* GeS2 (Pnma): ML-GW (G0W0 from r2SCAN) predicted band-gap energy 2.55 eV
* cubic Ir (Fm-3m), bismuth dissolved at low concentration: ML-r2SCAN meta-GGA enthalpy of dissolution of the solute from its elemental form 2.98 eV
* hexagonal Zr<sub>4</sub>C<sub>2</sub>BiZn (P-6m2), neutral V<sub>Bi</sub> center, at the Bi-rich extreme: ML-r2SCAN meta-GGA E<sub>f</sub> 1.48 eV
* orthorhombic LaLuO<sub>3</sub>(100)/cubic MgS(100): ML-r2SCAN+rVV10 (remark: this method failed a lab check) interfacial work of separation 1.03 J/m^2
* orthorhombic Ga<sub>3</sub>Ti<sub>3</sub>B<sub>3</sub>Se<sub>5</sub>O<sub>10</sub> (Amm2): ML-r2SCAN meta-GGA elastic shear modulus 31.8 GPa
* Ca7MgGa4P8 (C2/m): ML-r2SCAN meta-GGA B<sub>0</sub> 59 GPa
* monolayer MoTe2 on Ti(11-20): ML-r2SCAN+rVV10 work of adhesion W<sub>adh</sub> for rigid separation 2.40 J/m^2
* P<sub>27</sub>Zr<sub>73</sub> glass: ML-r2SCAN meta-GGA (remark: a learned potential made the glass; the modulus is about 15% above a fully relaxed glass's) tensile modulus 121 GPa